Estimates, from a fitted model

Columns: ML-estimated energy gap [eV]; ML-estimated Debye temperature [K]; ML-estimated shear modulus [GPa]
ClHo4O11STa | 4.55, 369, 52
KInW1.6Mo0.4O8 | 4.17, 249, 18
Hg2IKO2 | 2.59, 141, 12
Ag2S4SnTl2 | 1.89, 153, 12
As3Pb2Cl0.95I0.05O6 | 3.27, 226, 20
BiGa3S6 | 2.13, 248, 21
KZn4(BiO3)3 | 2.68, 264, 27
Ba0.25Mn0.75Tb2PtO5 | 1.98, 346, 66
Cu3Ge5P6 | 1.04, 390, 50
O8SbSe2Y | 4.18, 340, 35
Br3Gd3O6W | 3.40, 275, 41
Bi4O9Rb2Si | 3.12, 239, 25
Cl5Mg7Na3O22Si4 | 6.78, 516, 37
B6Ge16O51Sr10 | 5.27, 456, 48
MgTi0.75Ge0.25O3 (space group R-3) | 3.81, 689, 90
In4Se0.15Ti2.85Br12 | 1.62, 132, 8